# Output of a DFT surrogate

Crystal & Space group & Case & Method & Ionization energy [eV] \\
\hline
Sn3H2C3 & P1 & (001) surface & ML-r²SCAN+rVV10 & 4.20 \\
TlNaSb2Se4 & P-1 & (100) surface & ML-r²SCAN+rVV10 & 4.99 \\
sodium metaniobate (phase Q) & - & (210)-oriented surface & ML-r²SCAN & 6.71 \\
HfTi3S8 & P2/c & (12-3) surface & ML-r²SCAN+rVV10 & 6.30 \\
Ba$_{2}$As$_{7}$Br(001) surface & #11 & - & ML-r²SCAN & 4.49 \\
CdCa$_{2}$Sb$_{2}$(100) surface & #122 & - & ML-r²SCAN+rVV10 & 4.05 \\
columbite-type zinc metavanadate(010) surface & - & - & ML-r²SCAN & 8.49 \\
SnSeS & P3m1 & (11-22) surface & ML-r²SCAN & 6.13 \\